Properties predicted by machine learning for known or invented materials (not first-principles results):

We ran ML-r2SCAN+rVV10 shifted to the HSE06 gap on LiAgSn3Ge2I6F6 [No. 2] and found that its long-wavelength Δn is 0.264.
When C16H16N2O3Cl [No. 2] is calculated with ML-r2SCAN+rVV10 shifted to the HSE06 gap, the long-wavelength Δn is 0.44.
When C24H22Cl2MnN6O2 [No. 2] is calculated with ML-r2SCAN+rVV10 shifted to the HSE06 gap, the long-wavelength Δn is 0.28.
When C22H25NO5S [No. 1] is calculated with ML-r2SCAN shifted to the HSE06 gap, the long-wavelength Δn is 0.175.
When PbNiSi2O6 [C2/c] is calculated with ML-r2SCAN+U shifted to the HSE06 gap, the long-wavelength Δn is 0.040.
When Ra2TaCu11Te10 [No. 129] is calculated with ML-r2SCAN shifted to the HSE06 gap, the long-wavelength Δn is 0.072.
We ran ML-r2SCAN shifted to the HSE06 gap on cesium metatantalate [No. 160] and found that its long-wavelength Δn is 0.077.
We ran ML-r2SCAN+rVV10 shifted to the HSE06 gap on Cd2SiH10C2NCl5 [No. 2] and found that its long-wavelength Δn is 0.036.
We ran ML-r2SCAN shifted to the HSE06 gap on Na3Sr2PuO6 [No. 12] and found that its long-wavelength Δn is 0.065.
When Ba2VO5 [C2/c] is calculated with ML-r2SCAN shifted to the HSE06 gap, the long-wavelength Δn is 0.095.
We ran ML-r2SCAN+rVV10 shifted to the HSE06 gap on Cs2UI4Cl2 [No. 12] and found that its long-wavelength Δn is 0.063.
We ran ML-r2SCAN shifted to the HSE06 gap on Sr3Al3Si2AsO14 [P321] and found that its long-wavelength Δn is 0.0125.
We ran ML-r2SCAN shifted to the HSE06 gap on KGdHfO4 [No. 6] and found that its long-wavelength Δn is 0.062.
We ran ML-r2SCAN shifted to the HSE06 gap on Ca2LiBiS4 [No. 42] and found that its long-wavelength Δn is 0.158.
When C9H18Cl2Mo6OS [No. 2] is calculated with ML-r2SCAN+rVV10 shifted to the HSE06 gap, the long-wavelength Δn is 0.219.
When CsCrP2Te6S [No. 5] is calculated with ML-r2SCAN+rVV10 shifted to the HSE06 gap, the long-wavelength Δn is 0.40.
We ran ML-r2SCAN+rVV10 shifted to the HSE06 gap on KAg2NbSe4 [No. 40] and found that its long-wavelength Δn is 0.072.
When AcNdO3 [No. 62] is calculated with ML-r2SCAN shifted to the HSE06 gap, the long-wavelength Δn is 0.037.
We ran ML-r2SCAN+U shifted to the HSE06 gap on zinc bisulfate [No. 14] and found that its long-wavelength Δn is 0.035.
We ran ML-r2SCAN shifted to the HSE06 gap on ScAg4Bi2RhS4O4 [No. 2] and found that its long-wavelength Δn is 0.195.
We ran ML-r2SCAN+rVV10 shifted to the HSE06 gap on KSbH2Cl8 [No. 12] and found that its long-wavelength Δn is 0.061.
When Ra3Ti3O6(BO3)2 [No. 146] is calculated with ML-r2SCAN shifted to the HSE06 gap, the long-wavelength Δn is 0.068.
When K9Ga14P3O48 [P4/mmm] is calculated with ML-r2SCAN+U shifted to the HSE06 gap, the long-wavelength Δn is 0.0123.
When C6H10Cl2N2 [No. 2] is calculated with ML-r2SCAN+rVV10 shifted to the HSE06 gap, the long-wavelength Δn is 0.232.